* Mg(0001) contact to 1L Sb₂Te₃: ML-r2SCAN+rVV10 ideal work of separation (unrelaxed) 0.8 J m⁻²
* crystalline AlTc on amorphous Al2O3 with 7 O/nm² between them: ML-DFT (r2SCAN) (remark: a learned potential made the glass) work of separation W_sep without relaxation 2.5 J m⁻²
* Ac₄Ge₅Bi₆Te₂₅ (space group P3m1, #156): ML-r2SCAN+rVV10 enthalpy of formation -0.6 eV/atom
* Hg₄TeS₂ (space group P6₃/mcm, #193): ML-DFT (r2SCAN) bulk elastic modulus 36 GPa
* BaCa3Mg (space group Pm-3m), neutral Ca vacancy, Ca-rich: ML-DFT (r2SCAN) formation enthalpy 0.9 eV
* Pb₀.₅Sr₀.₅SnO₃/KSb₀.₇₅Nb₀.₂₅O₃ heterojunction on SrHf₀.₅Sn₀.₅O₃(001): an ML model of a dielectric-dependent hybrid with spin–orbit coupling (remark: this method failed a lab check) VBM of the first layer relative to the second layer 0.6 eV
* Zr₂NiAsP (space group P6₃/mmc, #194): ML-DFT (r2SCAN) ωp 2.6 eV
* Sc3RhS6 (space group Fdd2): ML-r2SCAN+rVV10 enthalpy of formation -1.8 eV/atom
* Si₀.₁₅₆₂₅Ge₀.₇₁₈₇₅Sn₀.₁₂₅/Ge₀.₄₆₈₇₅Si₀.₅₃₁₂₅ heterojunction on Si₀.₁₈₇₅Ge₀.₈₁₂₅(001): ML-HSE06 with spin–orbit coupling (remark: this method failed a lab check) VBM of the first layer relative to the second layer 0.5 eV
* RuZn₃ contact to Ga₂AsP(001): ML-DFT (r2SCAN) interface energy 0.9 J m⁻²
* Ca₂MnN₂ (space group I4/mmm, #139): ML-hybrid DFT (HSE06) optical dielectric constant 6.7
* Rb₃Bi₂ScS₆ (space group P3̄m1, #164): ML-r2SCAN+rVV10 rigidity modulus 28 GPa
* Ta(110) on a Ta₂O₅(110) substrate: ML-r2SCAN+rVV10 (remark: this method failed a lab check) interface separation energy 2.1 J m⁻²
* IrSn on amorphous ZrO2: ML-DFT (r2SCAN) (remark: a learned potential made the glass; this method failed a lab check) effective work function 4.3 eV
* CoAl3 (space group Cmcm): ML-DFT (r2SCAN) bulk elastic modulus 129 GPa
* YU₂Tl₂BiSe₈ (space group P1̄, #2): ML-r2SCAN+rVV10 bulk elastic modulus 34 GPa
* CuFeW₂O₈ (space group I4₁/a, #88), tungsten-on-iron antisite (W_Fe): ML-r2SCAN with HSE06 band edges (remark: further charges may be stable) ε(+/0) − Ev 1.2 eV
* BaGaAlS₄(1 1 0) (space group P4/nbm, #125): ML-r2SCAN+rVV10 specific surface energy 0.5 J m⁻²
* CsRb₂Cu₂H₄Cl₅ (space group P4/mbm, #127): ML-r2SCAN+rVV10 mh* 4 m_e
* Cs8GaO4 (space group Ibam), (100) surface: ML-DFT (r2SCAN) electron work function 1.9 eV
* Ga(IO3)3 (space group P63), N on O's site: ML-hybrid DFT (HSE06) (remark: further charges may be stable) ε(0/-) − Ev 2.1 eV
* glassy 38.9Al₂O₃·54.2SiO₂·6.9TiO₂: ML-hybrid DFT (HSE06) (remark: a learned potential made the glass) estimated band gap (tail states included) 4.7 eV
* LaMgNiAl (space group Cmc2₁, #36): ML-DFT (r2SCAN) estimated Eg 0.0 eV
* Al₂BO₃(2 1 1) (space group Pm3̄m, #221): ML-r2SCAN+rVV10 specific surface energy 0.5 J m⁻²
* Pb₂Ti₃O₈(3 1 1̄) (space group C2/m, #12), from the bulk band edges: ML-hybrid DFT (HSE06) VBM depth below vacuum 6.1 eV
* Ba₂ZrO₄ (space group I4/mmm, #139), aluminum on the zirconium site (Al_Zr), at the defect's most favorable μ limit: ML-r2SCAN with HSE06 band edges (remark: further charges may be stable) defect formation energy with EF halfway between the VBM and CBM 0.1 eV
* Na(110) on a CaO(001) substrate: ML-r2SCAN+rVV10 (remark: this method failed a lab check) interface separation energy 0.3 J m⁻²
* Sr₂TiO₄(001) (I4/mmm) with a MgAu(100) (Pm3̄m) overlayer: ML-r2SCAN+rVV10 (remark: this method failed a lab check) work of separation per unit area 1.2 J m⁻²
* two-layer TaS₂Sb₂: ML-r2SCAN+rVV10 (remark: this method failed a lab check) separation energy per unit area 0.36 J m⁻²
* amorphous Sn71Al24Ge5 oxide: ML-r2SCAN with HSE06's shift (remark: a learned potential made the glass; this method failed a lab check) estimated Tauc bandgap Eg 2.6 eV
* Re3Ta on amorphous Al2O3: ML-DFT (r2SCAN) (remark: a learned potential made the glass) work of separation W_sep without relaxation 2.7 J m⁻²
* Ba₃In₂N₄ (space group C2/c, #15), potassium on the barium site (K_Ba): ML-DD-RSH-CAM (remark: further charges may be stable) ε(0/-) − Ev 0.3 eV